Surrogate-model predictions

According to ML-r2SCAN+rVV10, Pm-3n Mo3Si(110) on R3m BaTiO3(11-20) (remark: this method failed a lab check: work of separation) has an interfacial work of separation of 1.9 J/m2.
According to ML-r2SCAN+rVV10, Pm-3m TbMg(110) on F-43m DyNiSb(110) (remark: this method failed a lab check: work of separation) has an interfacial work of separation of 1.94 J/m2.
At the ML-r2SCAN+rVV10 level, R-3m NaHoS2(0001) on P63/mmc InGaO3(0001) shows an interfacial work of separation of 0.87 J/m2.
At the ML-r2SCAN+rVV10 level, a monoclinic Pt₃Si(111̄)/tetragonal In(110) stack shows an interfacial work of separation of 2.43 J/m2.